InPa<sub>3</sub>Rb<sub>6</sub>K<sub>3</sub>Cl<sub>25</sub> (P2<sub>1</sub>, No. 4) was studied in ML-DD-r2SCANH with spin-orbit coupling, where its excess of the least direct gap over the band gap by DD-r2SCANH equals 0.001 eV.
MoSbAsO<sub>2</sub> (Pca2<sub>1</sub>, No. 29) was studied in ML-DD-r2SCANH with spin-orbit coupling, where its excess of the least direct gap over the band gap by DD-r2SCANH equals 0.215 eV.
Within ML-DD-r2SCANH with spin-orbit coupling, HfGeCl<sub>6</sub> (R3, No. 146) is found to have an excess of the least direct gap over the band gap by DD-r2SCANH of 0.045 eV.
Within ML-DD-r2SCANH with spin-orbit coupling, Ga<sub>2</sub>Hf<sub>3</sub>Sr<sub>5</sub>Ba<sub>2</sub>S<sub>2</sub>O<sub>14</sub> (P2<sub>1</sub>/c, No. 14) is found to have an excess of the least direct gap over the band gap by DD-r2SCANH of 0.000 eV.
Bi2P4S13 (C2/c) was studied in ML-DD-r2SCANH with spin-orbit coupling, where its excess of the least direct gap over the band gap by DD-r2SCANH equals 0.047 eV.
Within ML-DD-r2SCANH with spin-orbit coupling, YCaLi<sub>3</sub>SiN<sub>4</sub> (C2/m, No. 12) is found to have an excess of the least direct gap over the band gap by DD-r2SCANH of 0.109 eV.
Within ML-DD-r2SCANH with spin-orbit coupling, Sr<sub>7</sub>ZrY<sub>6</sub>O<sub>18</sub> (P1, No. 1) is found to have an excess of the least direct gap over the band gap by DD-r2SCANH of 0.017 eV.
Within ML-DD-r2SCANH, ScSF (P42/mmc) is found to have an excess of the least direct gap over the band gap by DD-r2SCANH of 0.010 eV.
Within ML-DD-r2SCANH with spin-orbit coupling, KZn2InS4 (I-42m) is found to have an excess of the least direct gap over the band gap by DD-r2SCANH of 0.000 eV.
MgLi<sub>4</sub>Se<sub>3</sub> (R-3m, No. 166) was studied in ML-DD-r2SCANH, where its excess of the least direct gap over the band gap by DD-r2SCANH equals 0.466 eV.
BiCaO<sub>2</sub>Cl (P-1, No. 2) was studied in ML-DD-r2SCANH with spin-orbit coupling, where its excess of the least direct gap over the band gap by DD-r2SCANH equals 0.134 eV.
Within ML-DD-r2SCANH with spin-orbit coupling, RbBaLaO3 (P213) is found to have an excess of the least direct gap over the band gap by DD-r2SCANH of 0.035 eV.
ZnCdMg<sub>2</sub>Te<sub>4</sub> (Pmn2<sub>1</sub>, No. 31) was studied in ML-DD-r2SCANH with spin-orbit coupling, where its excess of the least direct gap over the band gap by DD-r2SCANH equals 0.000 eV.
Y<sub>2</sub>NaNS<sub>2</sub> (P-3m1, No. 164) was studied in ML-DD-r2SCANH with spin-orbit coupling, where its excess of the least direct gap over the band gap by DD-r2SCANH equals 0.552 eV.
Ca<sub>2</sub>Gd<sub>2</sub>B<sub>2</sub>N<sub>5</sub>Cl (R-3m, No. 166) was studied in ML-DD-r2SCANH with spin-orbit coupling, where its excess of the least direct gap over the band gap by DD-r2SCANH equals 0.122 eV.
Within ML-DD-r2SCANH with spin-orbit coupling, BiNbO<sub>4</sub> (Pna2<sub>1</sub>, No. 33) is found to have an excess of the least direct gap over the band gap by DD-r2SCANH of 0.060 eV.
VAg<sub>2</sub>FrSe<sub>3</sub>S (P1, No. 1) was studied in ML-DD-r2SCANH with spin-orbit coupling, where its excess of the least direct gap over the band gap by DD-r2SCANH equals 0.294 eV.
Na<sub>4</sub>SiTe<sub>4</sub> (P-42<sub>1</sub>c, No. 114) was studied in ML-DD-r2SCANH with spin-orbit coupling, where its excess of the least direct gap over the band gap by DD-r2SCANH equals 0.000 eV.
In<sub>5</sub>AgS<sub>8</sub> (F-43m, No. 216) was studied in ML-DD-r2SCANH with spin-orbit coupling, where its excess of the least direct gap over the band gap by DD-r2SCANH equals 0.040 eV.
MoBi<sub>3</sub>Cd<sub>3</sub>Se<sub>6</sub>I<sub>3</sub>O<sub>3</sub> (I4mm, No. 107) was studied in ML-DD-r2SCANH with spin-orbit coupling, where its excess of the least direct gap over the band gap by DD-r2SCANH equals 0.046 eV.
Within ML-DD-r2SCANH with spin-orbit coupling, Ta<sub>2</sub>Cd<sub>3</sub>O<sub>8</sub> (C222<sub>1</sub>, No. 20) is found to have an excess of the least direct gap over the band gap by DD-r2SCANH of 0.091 eV.
Within ML-DD-r2SCANH with spin-orbit coupling, C7H3N2O6Rb (C2/c) is found to have an excess of the least direct gap over the band gap by DD-r2SCANH of 0.021 eV.
K2Ti6O13 (C2/m) was studied in ML-DD-r2SCANH, where its excess of the least direct gap over the band gap by DD-r2SCANH equals 0.063 eV.
Within ML-DD-r2SCANH with spin-orbit coupling, SnTi<sub>3</sub>O<sub>8</sub> (P2, No. 3) is found to have an excess of the least direct gap over the band gap by DD-r2SCANH of 0.068 eV.